Machine-learning estimates, not calculations

[ML-estimated r2SCAN+rVV10] Nb(100)/Co2Si(001) interface: work of separation = 4.53 J/m²
[ML-estimated r2SCAN+rVV10] Ni2Si(100)/La2SiO5(100) interface (remark: this method failed a lab check: work of separation): work of separation = 1.58 J/m²
[ML-estimated r2SCAN+rVV10] Zn3Mo2O9(10-2)/cubic C(100) interface: work of separation = 1 J/m²
[ML-estimated r2SCAN+rVV10] Pna21 ZnGeN2(100) on P21/m V2O5(001): work of separation = 0.7 J/m²
[ML-estimated r2SCAN+rVV10] YNiSb(110)/CdZnTe2(100) [zincblende (110)] interface: work of separation = 1.57 J/m²
[ML-estimated r2SCAN+rVV10] P63/mmc Lu(0001) on Fm-3m ScB12(111): work of separation = 5.27 J/m²
[ML-estimated r2SCAN+rVV10] film of Ta(110) on SnO2(110) (rutile type) (remark: this method failed a lab check: a work of adhesion's change between two substrates): work of separation = 3.25 J/m²
[ML-estimated r2SCAN+rVV10] Nb6C5(11-1)/AlInN2(100) [wurtzite (11-20)] interface (remark: this method failed a lab check: work of separation): work of separation = 2.51 J/m²
[ML-estimated r2SCAN+rVV10] Ti3O(0001)/WN(0001) interface: work of separation = 7.77 J/m²
[ML-estimated r2SCAN+rVV10] Mg2Ge(110)/CaSO4(001) interface: work of separation = 0.4 J/m²
[ML-estimated r2SCAN+rVV10] Fd-3m LaRu2(100) on Fm-3m La(111): work of separation = 3.02 J/m²
[ML-estimated r2SCAN+rVV10] Pm-3m NbIr3(110) on Fd-3m PrPt2(110): work of separation = 4.68 J/m²
[ML-estimated r2SCAN+rVV10] P4132 Ta3Al2C(100) on Pa-3 MgTe2(100) (remark: this method failed a lab check: work of separation): work of separation = 2.11 J/m²
[ML-estimated r2SCAN+rVV10] SnWO4(010)/trigonal GeO2(10-10) interface: work of separation = 1.54 J/m²
[ML-estimated r2SCAN+rVV10] film of Zn(0001) on LaOBr(001) (matlockite type) (remark: this method failed a lab check: a work of adhesion's change between two substrates): work of separation = 0.27 J/m²
[ML-estimated r2SCAN+rVV10] Ta2Si(101)/FeNi3(100) interface: work of separation = 4.71 J/m²
[ML-estimated r2SCAN+rVV10] TiC(100)/V3S(110) interface: work of separation = 4.19 J/m²
[ML-estimated r2SCAN+rVV10] YIr2(100)/GaP(100) interface (remark: this method failed a lab check: work of separation): work of separation = 3.99 J/m²
[ML-estimated r2SCAN+rVV10] film of Fe(110) on Nb2C(01−11) (anti-CdI2 type) (remark: this method has passed no lab check, and failed one on pairs that react): work of separation = 4.18 J/m²
[ML-estimated r2SCAN+rVV10] AlSb(100)/SrS2(001) interface: work of separation = 1.99 J/m²
[ML-estimated r2SCAN+rVV10] Pt2Si(112)/VB2(10-11) interface: work of separation = 2.88 J/m²
[ML-estimated r2SCAN+rVV10] Pm-3m NiAl(110) on Cmc21 BaZnF4(010) (remark: this method failed a lab check: work of separation): work of separation = 0.72 J/m²
[ML-estimated r2SCAN+rVV10] P4/mbm Hf3Ge2(110) on Fm-3m CoSi2(111): work of separation = 3.62 J/m²
[ML-estimated r2SCAN+rVV10] Pm-3m FeNi3(110) on Pm-3m UO3(110) (remark: this method failed a lab check: work of separation): work of separation = 2.14 J/m²
[ML-estimated r2SCAN+rVV10] Pd3Sn(110)/LiRhO2(10-14) interface (remark: this method failed a lab check: work of separation): work of separation = 1.88 J/m²
[ML-estimated r2SCAN+rVV10] BaGeO3(001)/P(010) interface: work of separation = 0.41 J/m²
[ML-estimated r2SCAN+rVV10] TaSi2(0001)/NaCl(100) interface (remark: this method failed a lab check: work of separation): work of separation = 0.68 J/m²
[ML-estimated r2SCAN+rVV10] LaZn5(10-10)/CaHCl(001) interface (remark: this method failed a lab check: work of separation): work of separation = 0.35 J/m²
[ML-estimated r2SCAN+rVV10] 6H SiC(0001)B on P-3m1 PtS2(0001): work of separation = 0.81 J/m²
[ML-estimated r2SCAN+rVV10] Ta3B2(111)/MgMoO4(110) interface (remark: this method failed a lab check: work of separation): work of separation = 1.88 J/m²
[ML-estimated r2SCAN+rVV10] Pnma CaTiO3(100) on Pnma GdAlO3(100): work of separation = 2.96 J/m²
[ML-estimated r2SCAN+rVV10] PtCoO2(0001)/HfTe2(0001) interface: work of separation = 2.39 J/m²